Estimated by a model fitted to DFT

[surrogate HSE06] bixbyite In2O3, interstitial Na next to a Be-on-In substitution: binding energy for Be_In⁰ + Na_i⁺ → (Be_In–Na_i)⁺ (energy released on pairing) = 0.58 eV
[surrogate HSE06] rhombohedral AlLaO3 (R-3c, rhombohedral), Li-on-La substitution next to a Ca-on-La substitution: binding energy for neutral pair from neutral constituents (energy released on pairing) = 0.67 eV